Compound; Method; Free energy change per solute atom on segregation from the bulk to grain boundaries [eV]
iridium containing dissolved phosphorus at 550 kelvin; ML-r2SCAN; -1.79
platinum containing dissolved hafnium at 600 kelvin; ML-r2SCAN; -0.05
titanium containing dissolved boron at 700 kelvin; ML-r2SCAN; -0.36
titanium containing dissolved nickel at 800 kelvin; ML-r2SCAN; -0.63
tantalum containing dissolved sodium at 650 kelvin; ML-r2SCAN; -1.01
Li in Au at 600 K; ML-r2SCAN; -0.08
aluminum containing dissolved rhodium at 450 kelvin; ML-r2SCAN; -0.52
nickel containing dissolved niobium at 800 kelvin; ML-r2SCAN; -0.60
copper containing dissolved thallium at 400 kelvin; ML-r2SCAN; -0.77
aluminum containing dissolved palladium at 550 kelvin; ML-r2SCAN; -0.38
tantalum containing dissolved iron at 600 kelvin; ML-r2SCAN; -0.92
molybdenum containing dissolved vanadium at 850 kelvin; ML-r2SCAN; -0.02
aluminum containing dissolved carbon at 450 kelvin; ML-r2SCAN; -0.51
aluminum containing dissolved mercury at 400 kelvin; ML-r2SCAN; -0.46
platinum containing dissolved potassium at 450 kelvin; ML-r2SCAN; -1.35
platinum containing dissolved sulfur at 700 kelvin; ML-r2SCAN; -1.18